Surrogate-model predictions

At the ML-estimated r2SCAN level, Al diffusing interstitially in tetragonal ZrO2 (q = +3) shows a migration barrier of 2.19 eV.
At the ML-predicted r2SCAN level, Sb migration by the interstitial mechanism in SiO2 [P3221] (α-quartz, charge 0) shows a migration barrier of 0.62 eV.
According to surrogate r2SCAN, Si-vacancy-assisted migration of Si-site I in 4H-SiC (q = -1) has a migration barrier of 4.72 eV.
According to ML-r2SCAN, Ar diffusing interstitially in zircon-type HfSiO4 (q = 0) has a migration barrier of 0.18 eV.
At the ML-estimated HSE06 level, Zn-vacancy-assisted migration of Zn-site Ge in zinc-blende ZnTe (q = 0) shows a migration barrier of 1.79 eV.
At the ML-r2SCAN level, Ta diffusing interstitially in bixbyite Sc2O3 (q = +3) shows a migration barrier of 2.37 eV.
At the ML-r2SCAN level, In migration by the interstitial mechanism in WSe2 [P63/mmc] (bulk 2H, charge +3) shows a migration barrier of 1.45 eV.
According to estimated HSE06, P migration by the interstitial mechanism in TiO2 [P42/mnm] (rutile, charge +1) has a migration barrier of 1.1 eV.
At the ML-predicted r2SCAN level, As diffusing interstitially in diamond-cubic C (q = -1) shows a migration barrier of 4.53 eV.
At the ML-estimated r2SCAN level, C migration by the interstitial mechanism in GeO2 [P42/mnm] (rutile, charge +4) shows a migration barrier of 1.32 eV.
At the ML-predicted r2SCAN level, W diffusing interstitially in zinc-blende ZnS (q = +6) shows a migration barrier of 2.13 eV.
According to ML-estimated r2SCAN, As-vacancy-assisted migration of As-site F in zinc-blende GaAs (q = -1) has a migration barrier of 2.65 eV.
According to ML-predicted HSE06, Cu diffusing interstitially in bixbyite Y2O3 (q = 0) has a migration barrier of 0.72 eV.
At the estimated HSE06 level, N-vacancy-assisted migration of N-site I in zinc-blende BN (q = +1) shows a migration barrier of 7.76 eV.
According to ML-r2SCAN, In migration by the vacancy mechanism in ZrN [Fm-3m] (rock-salt, on N's site, paired with a vacancy of N) has a migration barrier of 3.94 eV.
According to surrogate r2SCAN, Si diffusing interstitially in rhombohedral LaAlO3 (q = +2) has a migration barrier of 1.9 eV.